A fitted model's guesses (not simulated directly):

## K3PaF7 (Cm)
ML-r2SCAN results
high-frequency dielectric constant ε∞: 2.1

## Cs3LaY2O6 (Pca21)
ML-r2SCAN results
r2SCAN-calculated ε_inf: 3.5

## ZnCuAgSiTe4 (I-4, #82)
ML-r2SCAN results
high-frequency dielectric constant ε∞: 11

## Nb2Mg4Ra3O10 (P3_121, #152)
ML-r2SCAN results
r2SCAN-calculated ε_inf: 5.4